According to ML-r²SCAN, the (111) surface plane of Cs4Pa3UO12 in Im-3m, cubic (from the bulk band edges) has an ionization energy of 3.5 eV. At the ML-HSE level, the (11-22) surface plane of KTa4O6(N3) in P6/mmm, hexagonal (from the bulk band edges) shows an ionization energy of 6.8 eV. At the ML-HSE level, the (010) surface plane of Zn2HfGeO6 in Pmn21, orthorhombic (from the bulk band edges) shows an ionization energy of 8.2 eV. According to ML-HSE, the (100) surface plane of Zr(TeO3)2 in P21/c, monoclinic (from the bulk band edges) has an ionization energy of 7.8 eV.